Estimates only: a machine-learned model predicted what each named method would give, and no value below is a calculation or measurement. Some random noise has been added.

Property: interface segregation energy; system: interstitial C at an interface site in the TiGa3 (relaxed from COD 1533859)/Si(001) stack (remark: an idealized interface); surrogate r2SCAN value: about -1.8 eV.
For the work of separation after relaxation for Au(111)/Ta-ended Ta2N(0001) (ε-Fe2N structure) with a sheet density of 5.2e14 S atoms per cm² between film and substrate (remark: not checked against measurements), the surrogate r2SCAN value is 1.0 J/m².
Within surrogate HSE06, the trap binding energy (last interstitial only, all species neutral, positive if trapped) for Si containing a single Co interstitial attached to a vacant site bordered by one S in substitutional positions comes to about 3.6 eV.
For SiGe, ordered as zinc blende (the real alloy is random) containing Ca substituting for Ge and Li occupying one Ge site as nearest neighbours, the pair dissociation energy (energy needed to split the neutral pair into isolated neutral defects) expected from surrogate HSE06 is 3.0 eV.
